{"formula": "monoclinic In3AsTeSe2", "sg": "Cm", "xc": "ML-r²SCAN and r²SCAN+rVV10", "static dielectric constant κ": 12.7}
{"formula": "a-HfScLaON (18.7 at.% Hf, 9.9 at.% Sc, 9.5 at.% La, 52.6 at.% O and 9.3 at.% N)", "xc": "ML-r²SCAN+rVV10", "remark": "a learned potential made the glass", "density (d) [g/cc]": 7.38}
{"formula": "triclinic Rb2SiP4O13", "sg": "P-1", "case": "V(Rb) migration, ion charge: 2, path: the easiest", "xc": "ML-HSE06 on a learned potential's paths", "activation barrier for hopping [eV]": 0.90}
{"formula": "YZr3N4", "sg": "Cmmm", "xc": "ML-DFT-r2SCAN", "α_V/3 at 300 K [ppm/°C]": 7.1}
{"formula": "a-SiO2/a-HfO2 heterostructure with a ternary oxide interlayer of 50 cation% Gd and 50 cation% Nb at a cation sheet density of 3.6×10¹⁴ cm⁻²", "xc": "ML-DFT-r2SCAN", "remark": "a learned potential made the glass; this method failed a lab check; the HfO2 is largely crystalline", "threshold voltage shift ΔV_th [V]": -0.208}
{"formula": "Tb2Au2Sb", "sg": "P4/mbm", "xc": "ML-DFT-r2SCAN", "incompressibility [GPa]": 91}
{"formula": "amorphous Si37Y36Al27 oxynitride with 8% N", "xc": "an ML model of a learned potential", "mass per unit volume [g/cc]": 3.65}
{"formula": "Li3Mg2Ni2MoO8", "sg": "Cmm2", "xc": "ML-r²SCAN+U", "ΔH_f [eV per atom]": -2.14}
{"formula": "V3B4(001) on GaSb(111)B, fit 2", "xc": "ML-r²SCAN+rVV10 with HSE06 band edges", "remark": "this method failed a lab check", "electron injection barrier [eV]": 0.54}
{"formula": "rhombohedral HgAl4P4Se", "sg": "R3m", "xc": "ML-DFT-r2SCAN", "static dielectric constant κ": 11.3}
{"formula": "rhombohedral Hf-V-W compound Hf2VW3(01-15)", "sg": "R-3m", "xc": "ML-DFT-r2SCAN", "surface energy γ [J m⁻²]": 3.11}
{"formula": "CaSnO3/KTa0.25Nb0.75O3 on YLuO3(001)", "xc": "an ML model of a dielectric-dependent hybrid+SOC", "remark": "this method failed a lab check", "valence band offset ΔE_v (positive if lower in KTa0.25Nb0.75O3) [eV]": -0.79}
{"formula": "TiAl(101) on Sb2Se3(100)", "xc": "ML-r²SCAN+rVV10 with HSE06 band edges", "remark": "this method failed a lab check", "electron injection barrier [eV]": 0.49}
{"formula": "Al2Ge3N4", "sg": "P21", "xc": "ML-DFT-r2SCAN", "static dielectric constant κ": 10.6}
{"formula": "tetragonal copper indium sulfide CuInS2", "sg": "I-42d", "case": "point defect In(S)", "xc": "ML-DFT-HSE06", "remark": "further charges may be stable", "(1+/0) charge transition level above the VBM [eV]": 1.01}
{"formula": "orthorhombic ZnGa14GeN16", "sg": "Pmm2", "case": "point defect N(Zn)", "xc": "ML-DFT-HSE06", "remark": "further charges may be stable", "(0/1-) charge transition level above the VBM [eV]": 2.18}
{"formula": "hexagonal AcHO(11-22)", "sg": "P-6m2", "xc": "ML-DFT-r2SCAN", "ionization potential (IP) [eV]": 4.41}
{"formula": "TiGe2(111) on ScF3(110), fit 2", "xc": "ML-r²SCAN+rVV10 with HSE06 band edges", "remark": "this method failed a lab check", "electron injection barrier [eV]": 2.07}
{"formula": "Bi4Si3O12(100) covered by CuInO2(01-12)", "xc": "ML-r²SCAN+rVV10", "remark": "this method failed a lab check", "work of separation [J m⁻²]": 0.90}
{"formula": "PtTe2 monolayer/AuAl2(111)", "xc": "ML-r²SCAN+rVV10 with HSE06 band edges", "remark": "this method failed a lab check", "electron injection barrier [eV]": 0.79}
{"formula": "orthorhombic magnesium copper phosphide MgCuP", "sg": "Pnma", "case": "point defect V(Cu), in the growth that favours it most", "xc": "ML-r²SCAN+rVV10 with HSE06 band edges", "remark": "further charges may be stable", "defect formation energy E^f for a mid-gap Fermi level [eV]": 0.06}
{"formula": "tetragonal Ba2Sb2Te(001)", "sg": "P4/nbm", "xc": "ML-r²SCAN+rVV10", "surface energy γ [J m⁻²]": 0.44}
{"formula": "orthorhombic Be2PN3", "sg": "Cmc21", "xc": "ML-DFT-r2SCAN", "κ_L (avg., isotopically pure, 300 K, r2SCAN-BTE) [W/mK]": 115}
{"formula": "AlSe2", "sg": "Pm", "xc": "ML-r²SCAN+rVV10", "electron effective mass m* [mₑ]": 0.42}